Machine-learning estimates, not calculations

* bulk hexagonal BN, nearest-neighbor pair of Sn replacing a B atom and Cu replacing a B atom: surrogate HSE06 (remark: shallow levels aren't counted) thermodynamic -1/-3 level above the valence band 4.92 eV
* diamond cubic Si (Fd-3m), Ag on Si's site next to interstitial Co: estimated HSE06 (remark: shallow levels aren't counted) transition level above valence band (+1/0) 0.39 eV
* InGaZnO4 (P2/m), phosphorus on the gallium site paired with a gallium vacancy, an ordered alloy: estimated HSE06 (remark: shallow levels aren't counted) 0/-1 ionization level above the VBM 1.19 eV
* bixbyite Y2O3, Ga at a site normally held by Y immediately neighbouring Ti at a site normally held by Y: ML-predicted HSE06 (remark: shallow levels aren't counted) +1/0 level relative to the VBM 3.87 eV